Surrogate-model predictions

With ML-r²SCAN, we obtain for the Be–amorphous ZrO2 interface (remark: a learned potential made the glass; this method failed a lab check) an EWF of 3.71 eV.
With an ML model of the study of adsorption in HSE06 (starting from r2SCAN's structures), we obtain for the (111) surface of LiBe2GaO4 (I-42m) a hybrid-DFT (HSE06) adsorption energy for *H of 0.11 eV.